## MgSiAsP (space group I212121), Al on Si's site, in the growth that favours it most
ML-r²SCAN with HSE06 band edges results
remark: further charges may be stable
defect formation energy with E_F halfway between the VBM and CBM: 0.68 eV

## KErO2 (space group R-3m), Co on Er's site, in the growth that favours it most
ML-r²SCAN with HSE06 band edges results
remark: further charges may be stable
defect formation energy with E_F halfway between the VBM and CBM: 1.06 eV

## AgGaOS (space group Cc), Pm on Ga's site, in the growth that favours it most
ML-r²SCAN with HSE06 band edges results
remark: further charges may be stable
defect formation energy with E_F halfway between the VBM and CBM: 1.94 eV

## ZnAlSbTe (space group R3m, no. 160), Hᵢ center
an ML model of the study of a defect (r²SCAN+rVV10, against HSE06's band edges) results
remark: further charges may be stable
E_form (mid-gap Fermi level, growth conditions favoring the defect): 1.66 eV

## ScPSe3S (space group P-1), As on Se's site, in the growth that favours it most
ML-r²SCAN+rVV10 with HSE06 band edges results
remark: further charges may be stable
defect formation energy with E_F halfway between the VBM and CBM: 1.40 eV

## MgCdSn₂As₄ (space group I-4, no. 82), Kᵢ center, in the growth environment that most promotes this defect
ML-r²SCAN+rVV10 with HSE06 band edges results
remark: further charges may be stable
defect formation energy with E_F halfway between the VBM and CBM: 1.83 eV

## Ta2Co2GaAs (space group I-42d), Mg on Co's site, in the growth that favours it most
ML-r²SCAN+rVV10 with HSE06 band edges results
remark: further charges may be stable
defect formation energy with E_F halfway between the VBM and CBM: 3.23 eV

## BiRhSe (space group P2₁3, no. 198), As_Se center, in the growth environment that most promotes this defect
ML-r²SCAN with HSE06 band edges results
remark: further charges may be stable
defect formation energy with E_F halfway between the VBM and CBM: 0.64 eV

## RbPtPaTe₃ (space group Cmcm, no. 63), O_Te center, in the growth environment that most promotes this defect
ML-r²SCAN with HSE06 band edges results
remark: further charges may be stable
defect formation energy with E_F halfway between the VBM and CBM: 1.54 eV

## Cd2ZnTe3 (space group Cc), Co on Cd's site
an ML model of the study of a defect (r²SCAN+rVV10, against HSE06's band edges) results
remark: further charges may be stable
E_form (mid-gap Fermi level, growth conditions favoring the defect): 0.39 eV

## CdZnGe₂P₄ (space group I-4, no. 82), Hᵢ center
an ML model of the study of a defect (r²SCAN, against HSE06's band edges) results
remark: further charges may be stable
E_form (mid-gap Fermi level, growth conditions favoring the defect): 1.61 eV

## Nb2SiTe4 (space group P21/c), N on Te's site, in the growth that favours it most
ML-r²SCAN+rVV10 with HSE06 band edges results
remark: further charges may be stable
defect formation energy with E_F halfway between the VBM and CBM: 3.07 eV